| crystal | symmetry | case | method | remark | result |
|---|---|---|---|---|---|
| RuB<sub>2</sub>/Ge (111) | - | - | ML-r2SCAN with HSE06 band edges | this method failed a lab check | Schottky barrier height for electrons 0.6 eV |
| Ba<sub>2</sub>Ga<sub>3</sub>Ge | Fmmm, #69 | neutral Ga-site vacancy (V<sub>Ga</sub>), Ga-rich | ML-r2SCAN+rVV10 | - | formation energy 1.7 eV |
| Ti<sub>2</sub>Te<sub>2</sub>S | R-3m, #166 | - | ML-r2SCAN+rVV10 | - | predicted electronic band gap 0.0 eV |
| TaRhS<sub>4</sub> in bilayer form | - | - | ML-r2SCAN+rVV10 | this method failed a lab check | interlayer separation energy 0.33 J/m^2 |
| GaLa<sub>2</sub>As<sub>3</sub> | Cc, #9 | - | ML-r2SCANh | without LO-TO splitting | highest optical phonon frequency at Γ 234 1/cm |
| La<sub>2</sub>S<sub>2</sub>(CN<sub>2</sub>) | P-3m1, #164 | (0001) face, from the bulk band edges | ML-HSE06 | - | E<sub>vac</sub> − E<sub>VBM</sub> 6.8 eV |
| LiLa2AgO4 | P4/mmm | - | ML-r2SCAN | - | optical dielectric constant calculated with r2SCAN 4.9 |
| film of Nb<sub>0.6</sub>Hf<sub>0.4</sub>O<sub>2.3</sub> on ML MoTe<sub>2</sub> | - | - | ML-r2SCAN with hybrid band edges | a learned potential made the glass; this method failed a lab check | electron barrier height 0.2 eV |
| Sr<sub>2</sub>ScGaB<sub>6</sub>Se<sub>6</sub> | C2, #5 | - | ML-r2SCAN | - | mean linear CTE at 300 K 9 10⁻⁶/K |
| body-centered cubic germanium | Im-3m, #229 | dilute Ru impurity | ML-r2SCAN | - | solution energy relative to the elemental solute 0.3 eV |
| amorphous Hf<sub>0.68</sub>Al<sub>0.32</sub>O<sub>0.808</sub>N<sub>0.688</sub> | - | - | ML-r2SCAN | a learned potential made the glass | zero-frequency dielectric constant 20 |
| Ti2Ni9Pt | P4/mmm | (213) surface | ML-r2SCAN | - | WF 4.8 eV |
| Ag<sub>2</sub>Zn<sub>2</sub>Al<sub>3</sub> | C2/m, #12 | - | ML-r2SCAN | - | bulk resistivity at room temperature 8 μΩ·cm |
| Ta6Tl4In8Se11S22 | Pm | - | ML-r2SCAN+rVV10 | without LO-TO splitting | highest optical phonon frequency at Γ 418 1/cm |
| SrZn<sub>6</sub>Cr<sub>3</sub>CuRu<sub>9</sub> | P-62m, #189 | - | ML-r2SCAN | - | rigidity modulus 60 GPa |
| Ba<sub>2</sub>CuIrO<sub>6</sub>(001) surface | I4/mmm, #139 | - | ML-r2SCAN | - | surface energy σ 0.8 J/m^2 |
| Cs<sub>4</sub>GeSe<sub>4</sub> | P-43n, #218 | - | ML-r2SCAN+rVV10 | - | predicted electronic band gap 2.5 eV |
| RuTa3S6 | P6322 | - | ML-HSE06 | - | predicted electronic band gap 0.0 eV |
| calcium metal | Fm-3m, #225 | dilute Cu impurity | ML-r2SCAN | - | solution energy relative to the elemental solute 0.7 eV |
| (C6H8N4)Cl2 | C2/m | - | ML-r2SCAN+rVV10 | - | hole eff. mass 4 m₀ |
| Ti24CrAl7 | P-6m2 | - | ML-r2SCAN | - | predicted electronic band gap 0.0 eV |
| CaBi<sub>4</sub>MoO<sub>10</sub> | Pbcm, #57 | - | ML-r2SCAN | - | m<sub>e</sub>* 0.9 m₀ |
| amorphous 47.8La<sub>2</sub>O<sub>3</sub>–29.2Bi<sub>2</sub>O<sub>3</sub>–23TiO<sub>2</sub> (mol%) | - | - | ML-r2SCAN+rVV10 | a learned potential made the glass | dens. 6.8 g/cm3 |
| monoclinic YTaO<sub>4</sub> (001) on cubic MgAl<sub>2</sub>O<sub>4</sub> (111) | - | - | ML-r2SCAN+rVV10 with HSE06 band edges | - | VBM of YTaO<sub>4</sub> relative to MgAl<sub>2</sub>O<sub>4</sub> -1.1 eV |